Estimates for ideal, clean interfaces

* Au2O3(110) on InGaAs2(112) [zincblende (110)]: surrogate r²SCAN+rVV10 work of separation 2.7 J m-2
* LaSb(100) on LuPd(110): surrogate r²SCAN+rVV10 work of separation 1.5 J m-2
* Al(110) on HfSi2(021): surrogate r²SCAN+rVV10 work of separation 2 J m-2
* Re(0001)/V-ended aluminium diboride-structured VB2(0001) interface: surrogate r²SCAN+rVV10 (remark: this method has passed no lab check, and failed one on pairs that react) work of separation 5.8 J m-2
* Pd2Si(11-21) on Dy(10-10): surrogate r²SCAN+rVV10 work of separation 3.2 J m-2
* GeS2(001) on Sr2NBr(0001): surrogate r²SCAN+rVV10 work of separation 0.2 J m-2
* LiPd(10-10) on RuO2(101): surrogate r²SCAN+rVV10 work of separation 2.3 J m-2
* PtSn(10-11) on SnSe(100) (Pnma): surrogate r²SCAN+rVV10 (remark: this method failed a lab check: work of separation) work of separation 1.2 J m-2
* CuRhO2(10-14) on GaP(110): surrogate r²SCAN+rVV10 work of separation 1.6 J m-2
* Ca(111) on SrGd2O4(001): surrogate r²SCAN+rVV10 (remark: this method failed a lab check: work of separation) work of separation 1.3 J m-2
* Co2AlSi2(11-20) on Ag2O(100): surrogate r²SCAN+rVV10 (remark: this method failed a lab check: work of separation) work of separation 2.9 J m-2
* NbB(001) on CaAg(010): surrogate r²SCAN+rVV10 work of separation 1.9 J m-2
* Pt(001)/Ti-ended 211 MAX-structured Ti2SnC(0001) interface: surrogate r²SCAN+rVV10 (remark: this method has passed no lab check, and failed one on pairs that react) work of separation 6.6 J m-2
* Au(111) on Hf(10-11): surrogate r²SCAN+rVV10 work of separation 4 J m-2
* fcc Co(111) on Ir(110): surrogate r²SCAN+rVV10 work of separation 4.6 J m-2
* NaYS2(0001) on trigonal La2O3(01-11): surrogate r²SCAN+rVV10 work of separation 0.6 J m-2
* Au(001)/TiO2(001) (anatase type) interface: surrogate r²SCAN+rVV10 (remark: this method failed a lab check: a work of adhesion's change between two substrates) work of separation 0.8 J m-2
* Mo5Si3(100) on TiSi2(010) (Cmcm): surrogate r²SCAN+rVV10 work of separation 4.9 J m-2
* Hf(10-11) on SrMg(110): surrogate r²SCAN+rVV10 work of separation 1.9 J m-2
* TaRu(101) on Cu(111): surrogate r²SCAN+rVV10 work of separation 4 J m-2
* trigonal SiO2(10-10) on GdScO3(110): surrogate r²SCAN+rVV10 work of separation 3.2 J m-2
* CuSe2(001) on CaO(100): surrogate r²SCAN+rVV10 (remark: this method failed a lab check: work of separation) work of separation 0.5 J m-2
* Pb(111)/fluorite-structured CoSi2(111) interface: surrogate r²SCAN+rVV10 (remark: this method has passed no lab check, and failed one on pairs that react) work of separation 1.7 J m-2
* Ru(0001) on Hf2Ge(112): surrogate r²SCAN+rVV10 work of separation 4.4 J m-2